{"formula": "monoclinic Ca4Ce3NpN8", "sg": "No. 15", "xc": "ML-r²SCAN", "effective mass of a hole (m*h) [m₀]": 7}
{"formula": "CeHfIn4I6Br6", "sg": "P21/c", "xc": "ML-r²SCAN+rVV10", "effective mass of a hole (m*h) [m₀]": 1.6}